Surrogate-model predictions

With surrogate r2SCAN+rVV10, we obtain for a film of Fm3̄m Pd (111) on Fm3̄m Al (100) a work of separation of 4.72 J/m².
Calculations on Li(110) on Li-ended LiAlO2(101) (γ-LiAlO2 structure) with surrogate r2SCAN+rVV10 (remark: this method failed a lab check: a work of adhesion's change between two substrates) yield a work of separation of 0.86 J/m².
Calculations on Fm-3m DyH2(110) on P-3m1 Li2CeP2(0001) with surrogate r2SCAN+rVV10 (remark: this method failed a lab check: work of separation) yield a work of separation of 1.01 J/m².
With surrogate r2SCAN+rVV10, we obtain for a film of P6₃mc CdS (101̄0) on R3̄m CsICl₂ (011̄2) a work of separation of 0.24 J/m².
With surrogate r2SCAN+rVV10, we obtain for a film of Fm3̄m Ar (110) on Cmcm TlI (001) a work of separation of 0.12 J/m².
Calculations on a film of Pm3̄m LaSn₃ (111) on P6̄c2 BaTiSi₃O₉ (0001) with surrogate r2SCAN+rVV10 (remark: this method failed a lab check: work of separation) yield a work of separation of 1.41 J/m².
With surrogate r2SCAN+rVV10, we obtain for a film of P4/nmm ZrSiSe (001) on P6₃/mmc LaSeF (101̄0) (remark: this method failed a lab check: work of separation) a work of separation of 0.49 J/m².
Calculations on a film of P2₁/c MoO₂ (010) on I4/mcm CuAl₂ (211) with surrogate r2SCAN+rVV10 yield a work of separation of 1.86 J/m².
With surrogate r2SCAN+rVV10, we obtain for a film of P4/nmm TaMoN (001) on P6/mmm NbAu₂ (101̄0) a work of separation of 2.79 J/m².
Calculations on a film of La (111) on AlN (101̄0) with surrogate r2SCAN+rVV10 (remark: this method failed its lab check) yield a work of separation of 2.37 J/m².
Calculations on a film of P6₃/mmc Nb₂GaC (0001) on P6₃/mmc Ti (101̄1) with surrogate r2SCAN+rVV10 yield a work of separation of 4.59 J/m².
With surrogate r2SCAN+rVV10, we obtain for a film of P2/c InTaO₄ (110) on P6₃mc AlN (101̄0) a work of separation of 2.1 J/m².
With surrogate r2SCAN+rVV10, we obtain for P63/mmc MoSe2(0001) on P2/c ZnWO4(110) a work of separation of 0.44 J/m².
With surrogate r2SCAN+rVV10, we obtain for a film of Fm3̄m Al (111) on Pnma YScO₃ (110) (remark: this method failed a lab check: work of separation) a work of separation of 1.44 J/m².
Calculations on a film of CuZn (110) on Zr-terminated SrZrO₃ (010) with surrogate r2SCAN+rVV10 (remark: this method failed a lab check: a work of adhesion's change between two substrates) yield a work of separation of 1.04 J/m².
With surrogate r2SCAN+rVV10, we obtain for P4/nmm SmSF(001) on P-43m Cu3NbS4(100) a work of separation of 0.73 J/m².
With surrogate r2SCAN+rVV10, we obtain for a film of Be (0001) on corundum-structured Ga₂O₃ (0001) (remark: this method failed a lab check: a work of adhesion's change between two substrates) a work of separation of 1.61 J/m².
With surrogate r2SCAN+rVV10, we obtain for a film of F4̄3m ScNiBi (110) on F4̄3m ScNiSb (110) a work of separation of 3.23 J/m².
Calculations on a film of Ce (001) on WSi₂ (101) with surrogate r2SCAN+rVV10 (remark: this method has passed no lab check, and failed one on pairs that react) yield a work of separation of 3.32 J/m².
With surrogate r2SCAN+rVV10, we obtain for Ir(111) on Li2O(111) (antifluorite structure) (remark: this method failed a lab check: a work of adhesion's change between two substrates) a work of separation of 0.83 J/m².
Calculations on a film of P3̄m1 PtSe₂ (0001) on Fd3̄m LaRu₂ (111) with surrogate r2SCAN+rVV10 yield a work of separation of 1.71 J/m².
Calculations on a film of I4₁/amd TiO₂ (101) on Fm3̄m KH (100) with surrogate r2SCAN+rVV10 yield a work of separation of 0.55 J/m².
With surrogate r2SCAN+rVV10, we obtain for a film of RuAl (110) on Pd₂Si (112̄1) (remark: this method has passed no lab check, and failed one on pairs that react) a work of separation of 3.61 J/m².
Calculations on a film of Fm3̄m Co₂FeAl (111) on I4/mmm Pt₂Si (101) with surrogate r2SCAN+rVV10 yield a work of separation of 4.27 J/m².
Calculations on Pnma Ir3Si4(100) on Pnnm RuAs2(010) with surrogate r2SCAN+rVV10 (remark: this method failed a lab check: work of separation) yield a work of separation of 1.97 J/m².
Calculations on a film of P6₃/mmc BaAgSb (101̄2) on C2/m MgV₂O₆ (001) with surrogate r2SCAN+rVV10 yield a work of separation of 1.08 J/m².
Calculations on a film of P4₂/mnm Ti₂N (110) on P6₃mc PbI₂ (0001) [4H polytype] with surrogate r2SCAN+rVV10 (remark: this method failed a lab check: work of separation) yield a work of separation of 1.33 J/m².
Calculations on a film of P4̄m2 AlInAs₂ (100) [zincblende (110)] on R3̄m B₆As (101̄1) with surrogate r2SCAN+rVV10 yield a work of separation of 2.04 J/m².
With surrogate r2SCAN+rVV10, we obtain for a film of Pnma K₂SO₄ (100) on R3̄ La₄Ti₃O₁₂ (0001) a work of separation of 0.86 J/m².
With surrogate r2SCAN+rVV10, we obtain for a film of Fd3̄m PrPt₂ (100) on Fd3̄m MgIn₂S₄ (100) (remark: this method failed a lab check: work of separation) a work of separation of 2.62 J/m².
With surrogate r2SCAN+rVV10, we obtain for Pm-3n Nb3Pt(100) on Pm-3m Cu3Au(100) a work of separation of 4.21 J/m².
With surrogate r2SCAN+rVV10, we obtain for a film of P6/mmm TaB₂ (101̄2) on P6/mmm HfB₂ (101̄1) a work of separation of 3.31 J/m².